SrDy<sub>2</sub>B<sub>4</sub>O<sub>10</sub> (0 0 1) surface (space group P-1), from the bulk band edges
functional: ML-r2SCAN
remark: 4f levels left out
valence band maximum below the vacuum level: 6.49 eV

BaRu on top of a-HfSiO<sub>4</sub>
functional: ML-r2SCAN
remark: a learned potential made the glass; this method failed a lab check
Φ<sub>m</sub>,eff: 3.64 eV

amorphous B74Bi26 oxide
functional: ML-r²SCAN+rVV10
remark: a learned potential made the glass
gravimetric density: 4.56 g/cm³

Y<sub>5</sub>CrInO<sub>12</sub> (yttrium chromium indium oxide) (space group C2/c), Y self-interstitial, at the chemical potential limit most favorable to the defect
functional: ML-r²SCAN with HSE06 band edges
remark: further charges may be stable
energy of defect formation with the Fermi level at the gap centre: 2.11 eV